A fitted model's guesses for materials that may not exist (not first-principles results):

rhombohedral CsZn2BO3Cl2 [#155] | ML-HSE06 | electronic part of the relative permittivity (εel): 2.36
amorphous Ge0.75Mg0.25O1.548N0.135 | an ML model of a learned potential | dens.: 3.54 g/cc
monoclinic NiCr8Mg3B24 [#8] | ML-HSE06 | estimated electronic band gap: 0.00 eV
CsCl-type BeFe | ML-r2SCAN | electrical resistivity at 300 K: 10.3 μΩ·cm
orthorhombic PtAg2As [#62] | ML-r2SCAN | estimated electronic band gap: 0.00 eV
MgAg (111) contact on TmOI (001) | ML-r2SCAN+rVV10 with HSE06 band edges (remark: this method failed a lab check; 4f levels left out) | Schottky barrier height for electrons: 0.81 eV
orthorhombic ordered IrGa1.5Al2.5 [#42] | ML-r2SCAN | estimated electronic band gap: 0.00 eV
BaYAlO4 [P212121] | ML-DD-RSH-CAM with spin-orbit coupling | estimated electronic band gap: 7.63 eV
monoclinic MgBaIBr3 [#4] | ML-r2SCAN+rVV10 | electron band mass: 0.42 mₑ
Al0.0625Ga0.9375As0.75P0.25–AlP0.4375As0.5625 heterointerface on In0.375Ga0.625P(001) | ML-HSE06+SOC (remark: this method failed a lab check) | valence band discontinuity ΔEv (positive if higher in Al0.0625Ga0.9375As0.75P0.25): 0.64 eV
Nb10Zn2C7 [Pm], (100) surface | ML-r2SCAN | surface energy: 2.19 J/m2
Re (0001) on top of rhombohedral oxyfluoride-type YOF (0001) | ML-r2SCAN+rVV10 with HSE06 band edges | Schottky barrier height for electrons: 2.97 eV
Fd-3m Ca2Ta2O7(110) on P212121 BaSiO3(001) | ML-r2SCAN+rVV10 (remark: this method failed a lab check) | interface separation energy: 1.01 J/m2
YSF (10-10) covered by PbSe (110) | ML-r2SCAN+rVV10 with HSE06 band edges | valence band discontinuity ΔEv (positive if higher in PbSe): 1.98 eV
cubic ZnRh2Ge [#225] | ML-r2SCAN+rVV10 | bulk modulus B0: 220 GPa
TiMn5 [P-3m1], (0001) surface | ML-r2SCAN+rVV10 | workfunction: 3.83 eV
YRh4Ga [F-43m] | ML-r2SCAN | modulus of rigidity (G): 51 GPa
Al(N3)2 [C2] | ML-r2SCAN | ε(0): 4.35
tetragonal VTiN (0 0 1) surface [#119] | ML-r2SCAN | surface energy: 1.94 J/m2
cubic TaN (100) on a tetragonal ZrO2 (101) substrate | ML-r2SCAN+rVV10 (remark: this method failed a lab check) | interface separation energy: 2.12 J/m2
Al (111) on a triclinic HfZrO4 (001) [baddeleyite (001)] substrate | ML-r2SCAN+rVV10 (remark: this method failed a lab check) | interface separation energy: 1.31 J/m2
BaSn0.5Ti0.5O3/La0.5Bi0.5YO3 on PrScO3(001) | an ML model of a dielectric-dependent hybrid+SOC (remark: this method failed a lab check) | valence band discontinuity ΔEv (positive if higher in BaSn0.5Ti0.5O3): -1.30 eV
rhombohedral Al3Li2NaS4O2 [#148] | ML-r2SCAN, without spin-orbit coupling, over all directions | electron band mass: 0.46 mₑ
hexagonal WHgN2 [#194], interstitial N diffusion, path: the easiest | ML-r2SCAN on a learned potential's paths | Em: 1.23 eV